Machine-learned estimates follow: all values approximate what the named method would give, and none is a calculation or measurement. Some random noise has been added.

Applied to an interface between ScCo and SiGe(001) containing the F_i defect (remark: an idealized interface), estimated r2SCAN gives the interface segregation energy as about -2.2 eV.
For Sn on a host lattice site in the interfacial region of Zr5Si3 (Mn5Si3 type)/Si(111) (remark: an idealized interface), estimated r2SCAN gives the segregation energy per atom (most stable interface position minus a position inside the semiconductor) as 0.0 eV.
In this work, the interface segregation energy (lowest-energy interface site minus semiconductor bulk site) for an extra H atom between lattice sites at an interface site in the CrGe/Si(111) stack (remark: an idealized interface) at the estimated r2SCAN level is -2.0 eV.
The estimated r2SCAN data give the solute segregation energy (energy with the dopant at its preferred interface site less that with it in the semiconductor) for the Lu5Si3/Ge(001) heterointerface hosting a single Pt interstitial (remark: an idealized interface) as -3.4 eV.
The entry for an interstitial S atom at the interface that Si(001) forms with Sc (hcp) (remark: an idealized interface) records the estimated r2SCAN segregation energy as -5.8 eV.
In the estimated r2SCAN description of the Cl_i defect at the interface between PdSi and Si(110) (remark: an idealized interface), the best-site segregation energy (interface minus semiconductor interior) is about -3.2 eV.
This section concerns the CuTe/Si(110) heterointerface hosting In on a host lattice site (remark: an idealized interface), whose segregation energy (negative when the best interface site is more stable than a site inside the semiconductor) in estimated r2SCAN is about -1.9 eV.
What does estimated r2SCAN give for the solute segregation energy (energy with the dopant at its preferred interface site less that with it in the semiconductor) of B on a host lattice site at the interface that Ge(001) forms with amorphous HfO2 (remark: an idealized interface; a learned potential made the glass)? -1.22 eV.
Applied to an interface between Re (hcp) and Si(110) containing Ga substituting for Si (remark: an idealized interface), estimated r2SCAN gives the interfacial segregation energy as -1.0 eV.
If you need the best-site segregation energy for interstitial Zn at the amorphous Ti0.8B0.2O1.63N0.18/SiGe(001) interface (remark: an idealized interface; a learned potential made the glass), estimated r2SCAN gives -2.3 eV.
The entry for a single Ge atom replacing Si at the plane of contact between Sr5Ge3 (relaxed from COD 8101451) and Si(110) (remark: an idealized interface) records the estimated r2SCAN segregation energy (dopant energy at the best interface site minus that inside the semiconductor) as -0.8 eV.
For Zn at an interstitial site at the junction of Pt2Ge and Ge(001) (remark: an idealized interface), the segregation energy (minimum dopant energy over interface sites minus its energy within the semiconductor) at the estimated r2SCAN level of theory is -2.9 eV.
For an interstitial vanadium atom at the junction of Rh2Si (Co2Si type) and Si(111) (remark: an idealized interface), we find the estimated r2SCAN dopant segregation energy (best interface site relative to the semiconductor interior, negative if the interface is preferred) to be -2.17 eV.
The estimated r2SCAN number for the best-site segregation energy (interface minus semiconductor interior) of an extra H atom between lattice sites at the interface of Si(110) with an overlayer of Os (remark: an idealized interface) is -0.9 eV.
Density functional theory with estimated r2SCAN puts the solute segregation energy (energy with the dopant at its preferred interface site less that with it in the semiconductor) for interstitial Zr at the interface that Ge(001) forms with YPt3 (relaxed from COD 1537937) (remark: an idealized interface) at -1.73 eV.
When an interface between HfOs and Si(110) containing the Mn_i defect (remark: an idealized interface) is treated with estimated r2SCAN, the dopant segregation energy (positive if the dopant prefers the semiconductor interior to every interface site) is about -3.1 eV.
